Formula	Space group	Functional	Vibrational free energy F_vib at T = 600 K [meV/atom]
AgNiZrSr5O7	P1	ML-r²SCAN	-113
GdSi	Pnma	ML-r2SCAN+rVV10	-142
Fe2Si10Ag20Ru3S35	C2	ML-r²SCAN	-145
LiF2	Pbcn	ML-r2SCAN+rVV10	-68